Estimates, from a fitted model

# ML-estimated bandgap [electronvolts]; ML-estimated thermal conductivity [W m⁻¹ K⁻¹]; ML-estimated bulk modulus B [GPa]; ML-estimated Young's modulus [GPa]; ML-estimated characteristic Debye temperature [K]
In0.08Ga0.9Sb0.1As0.92 | 1.0, 8.0, 70, 100, 319
Ga2O2.9S0.1 | 4.7, 7.6, 180, 212, 545
Cs1 In1 S3 | 2.6, 0.79, 20, 26.7, 167
LaTm2Au3O9 | 2.3, 2.89, 130, 142, 312
Ag4 Mg1 S6 Si2 | 2.7, 0.297, 57, 46.9, 236
K0.2Ag0.8TiAsO5 | 2.6, 1.56, 90, 103, 397
Cu0.65Ga0.5535Al0.0615Ge0.375S2 | 2.3, 1.83, 64, 79, 329
K2In3CuTe6 | 1.2, 0.66, 21, 29.4, 155
Ba3Ga0.95Au0.05Se4Cl | 2.8, 0.73, 37, 48.4, 196
Bi3 Dy1 S6 | 0.9, 0.69, 49, 60, 211
Ba2Co0.92Si0.08WO6 | 2.5, 2.72, 140, 162, 366
Ba0.6Sr0.4O | 4.6, 2.10, 80, 111, 324
Zn3Fe2Si6O18 | 3.3, 4.18, 130, 149, 566
Cr1 H2 O2 | 2.7, 4.05, 57, 98, 508
AgAl0.14Ga0.86Te2 | 1.4, 1.12, 42, 47.4, 181
Cl7 Gd6 | 0.8, 1.64, 37, 49.1, 209
Cs2Ti0.41Sn0.59F6 | 5.5, 0.92, 21, 27.6, 193
Cs2 H3 N3 O4 Si3 | 5.6, 1.95, 38, 60, 346
Sb0.1SeSn0.9 | 0.73, 0.72, 33, 43.6, 185
Ba2 Cl2 Cu1 O2 | 2.1, 2.55, 55, 76, 263
Rb2NaBiI0.6Br5.4 | 2.4, 0.297, 15, 19.7, 134
Al10 C3 N6 | 2.0, 24.7, 190, 289, 849
Ca3FeBi4Cl3O9 | 2.2, 1.41, 56, 65, 259
LiGa0.92Al0.08Cl4 | 6.0, 1.25, 14, 17.8, 201
BK2.3P2Rb0.7 | 2.3, 1.41, 18, 21.6, 207
Ag1 Bi1 I7 Na3 | 1.8, 0.258, 16, 18.5, 123
Ga2 Mn1 O7 Sb2 | 3.1, 2.06, 66, 67, 304
MnMoP2O7 | 3.1, 3.63, 80, 100, 435
Sn0.001Pb1.12Se0.879 | 0.21, 0.91, 46, 56, 156
AlTaO3.8S0.2 | 4.4, 2.82, 190, 242, 528
Se2 Sn1 Sr2 Te2 | 1.1, 0.68, 30, 39.5, 177
CsLi2Sb | 1.4, 1.79, 17, 27.6, 192